Estimates for ideal, clean interfaces

ML-predicted r²SCAN+rVV10 predicts that I4/mmm NbGa3(101) on Pm-3m TbZn(100) has an ideal work of separation (W_sep) of 3.24 J m⁻².
ML-predicted r²SCAN+rVV10 predicts that R32 Ni3S2 (10-11) on P63/mmc Mg (10-10) has an ideal work of separation (W_sep) of 1.42 J m⁻².
ML-predicted r²SCAN+rVV10 gives I4/mmm Pt2Si (101) on Fd-3m HfW2 (111) an ideal work of separation (W_sep) of 4.36 J m⁻².
ML-predicted r²SCAN+rVV10 gives Im-3m Ta (100) on P4/mmm PdHg (101) an ideal work of separation (W_sep) of 3.34 J m⁻².
ML-predicted r²SCAN+rVV10 gives Fm-3m Co2FeAl(111) on I222 Ag2BaSnSe4(010) (remark: this method failed a lab check: work of separation) an ideal work of separation (W_sep) of 2.24 J m⁻².
ML-predicted r²SCAN+rVV10 gives Pnma GeS (001) on P-1 HfZrO4 (001) [baddeleyite (001)] an ideal work of separation (W_sep) of 0.6 J m⁻².
ML-predicted r²SCAN+rVV10 predicts that Fm-3m Cs2TeBr6 (100) on I-4 Cu2ZnSnSe4 (001) has an ideal work of separation (W_sep) of 0.38 J m⁻².
ML-predicted r²SCAN+rVV10 predicts that P63/mmc Ti (0001) on Im-3m Mo (100) has an ideal work of separation (W_sep) of 5.34 J m⁻².